Calculated results with some random noise added

* ZnTe, interstitial Sb atom, q = -1, zinc-blende: approximate r2SCAN (remark: The final single points moved r2SCAN's barrier by +0.14 eV, so it depends on the k-points, or on which electronic state a run finds) hopping barrier for long-range diffusion (in all three dimensions) 1.2 eV
* monoclinic ZrO2, one Ga atom in place of a host Zr atom as a nearest neighbour of Ge at a site normally held by Zr: approximate HSE06 binding energy of the 0 complex 0.83 eV
* zinc-blende GaP, Na interstitial, q = +1: approximate r2SCAN kinetic barrier to long-range diffusion (in all three dimensions) 1.12 eV
* ferroelectric orthorhombic HfO2, Ta in place of one Hf atom beside Al at a Hf site: approximate HSE06 binding energy (positive if they attract) (Al_Hf(-1) + Ta_Hf(-1) → Al_Hf–Ta_Hf(-2)) -0.17 eV
* HfSiO4 (space group I41/amd), N occupying one O site and Ti at a site normally held by Hf side by side: approximate HSE06 +2/+1 level, VBM-referenced 1.84 eV
* STO (SrTiO3) (space group I4/mcm, No. 140), interstitial vanadium diffusion, tetragonal, q = +5: approximate r2SCAN migration barrier for 3D percolation 2.19 eV
* wurtzite AlN, Mg on Al's site next to S on N's site: approximate HSE06 binding energy (attraction positive) for Mg_Al(0) + S_N(+1) → Mg_Al–S_N(+1) 0.5 eV
* zincite (ZnO), Cu_Zn-N_O pair: approximate HSE06 0/-1 charge-state transition energy above the VBM 1.67 eV
* zinc-blende AlAs (space group F-43m), Si on Al's site next to a vacancy of Al: approximate HSE06 (remark: Si_Al–v_Al can rearrange into a lower defect) energy of the -1/-2 transition below the conduction band bottom 1.08 eV
* wurtzite GaN, first-neighbour pair formed by substitutional As on the N site and the S_N substitutional defect: approximate HSE06 E_B (neutral) 0.13 eV
* silicon, interstitially diffusing Mg carrying total charge +2: approximate r2SCAN energy barrier for diffusion (excluding formation) (in all three dimensions) 1.12 eV
* θ-Al2O3, nearest-neighbour pair of Si at a site normally held by Al and substitutional Hf on the Al site: approximate HSE06 defect-pair binding energy for Hf_Al(-1) + Si_Al(+1) → Hf_Al–Si_Al(0) 1.06 eV
* β-Ga2O3 (space group C2/m), Ge on Ga's site next to Ti on Ga's site: approximate HSE06 fixed-charge binding energy for Ge_Ga(+1) + Ti_Ga(0) → Ge_Ga–Ti_Ga(+1) -0.3 eV
* A-type La2O3, hafnium in place of one lanthanum atom beside hafnium replacing a lanthanum atom: approximate HSE06 fixed-charge binding energy (q = -2) 0.63 eV
* orthorhombic Si2N2O, +1 state of diffusing Ni interstitials, unpaired electrons: 1: approximate r2SCAN energy barrier for diffusion (excluding formation) (along [0 0 1]) 0.09 eV
* alpha-CaF2, La on Ca's site next to interstitial H: approximate HSE06 (remark: the host may rearrange around La_Ca–H_i(-2); the host may rearrange around La_Ca(-2); some electrons of La_Ca(-2) may be the host's own; a lower state of La_Ca(-2) may be missing) pair binding energy for a Fermi level at the conduction band's bottom -0.33 eV
* zinc-blende SiGe (space group F-43m), nearest-neighbor pair of P on the Ge site and C at a Si site, an ordered alloy: approximate HSE06 (remark: C_Si–P_Ge(-1) can rearrange into a lower defect; C_Si(0) can rearrange into a lower defect) binding energy (positive if they attract) (Fermi level at the conduction band's bottom) 0.68 eV
* 4H-SiC (space group P63mc), Ga substituting for Si paired with an extra, interstitial O atom: approximate HSE06 binding energy in the neutral charge state 0.63 eV
* Hf0.5Zr0.5O2 in hafnia's polar orthorhombic form, with Hf and Zr in alternate (001) planes, magnesium in place of one hafnium atom next to yttrium on the hafnium site: approximate HSE06 (remark: the host may rearrange around Mg_Hf–Y_Hf(+1); Mg_Hf–Y_Hf can rearrange into a lower defect; the host may rearrange around Mg_Hf(+1); a lower state of Mg_Hf(+1) may be missing) association energy for Mg_Hf(+1) + Y_Hf(0) → Mg_Hf–Y_Hf(+1) 0.84 eV
* α-quartz SiO2, Mg at a site normally held by Si and the B_Si substitutional defect on neighbouring sites: approximate HSE06 (remark: the host may rearrange around B_Si–Mg_Si(+2)) +2/0 level below the conduction band minimum 7.5 eV
* bixbyite In2O3, Hf_i with charge +4: approximate HSE06 (remark: In r2SCAN a form with the displaced host atom further from the guest, or the host further rearranged, lies up to 0.9 eV below the lowest compact form) migration energy (in all three dimensions) 1.54 eV
* zircon (ZrSiO4), vacant O site and the N_O substitutional defect on neighbouring sites: approximate HSE06 (remark: N_O–v_O(+1) has rearranged away from the named sites) binding energy (positive if they attract) (N_O(-1) + v_O(+2) → N_O–v_O(+1)) 1.79 eV
* anatase TiO2 (space group I41/amd), nearest-neighbor pair of a missing O atom and N at an O site: approximate HSE06 (remark: N_O–v_O(+7) may not be converged; the host may rearrange around N_O(+7); N_O(+7) may not be converged; a level of N_O–v_O may be missing) binding energy (positive if they attract) (Fermi level at the host's own trapped hole's level) -2.34 eV
* InP (space group F-43m), +2 state of the Hf interstitial, zinc-blende: approximate r2SCAN migration barrier (in all three dimensions) 1.48 eV